ScPt on AlGaAs2(001)
functional: ML-DFT-r2SCAN
interfacial energy γ: 0.42 J m⁻²

BAs(110)–VZn3 interface
functional: ML-DFT-r2SCAN
interfacial energy γ: 1.28 J m⁻²

YPd3 on CdSe(0001)
functional: ML-DFT-r2SCAN
interfacial energy γ: 0.04 J m⁻²

Ni on AlP(001)
functional: ML-DFT-r2SCAN
interfacial energy γ: 0.46 J m⁻²

CdSe(000-1)–NbSn2 interface
functional: ML-DFT-r2SCAN
interfacial energy γ: 0.56 J m⁻²

SiGe(110)–ScIr interface
functional: ML-DFT-r2SCAN
interfacial energy γ: 0.55 J m⁻²

AlN(10-10)–Tm interface
functional: ML-DFT-r2SCAN
interfacial energy γ: 0.28 J m⁻²

3C-SiC(001)–Tl interface
functional: ML-DFT-r2SCAN
interfacial energy γ: 2.04 J m⁻²